According to ML-r2SCAN+rVV10, K(O₂)₄ (0001) (space group R3̄m) has a work function of 4.61 eV. At the ML-r2SCAN meta-GGA level, a (110) slab of calcium cobalt nickel phosphide (Ca₃Co₂Ni₄P₆) (space group Immm) shows a work function of 3.81 eV. At the ML-r2SCAN+rVV10 level, intermetallic Li₅Zr₃Nb₁₀ (010) (space group P1̄) shows a work function of 3.32 eV. At the ML-r2SCAN meta-GGA level, the (001) surface of Sc4Co4Ge7 (space group I4/mmm) shows a work function of 4.07 eV.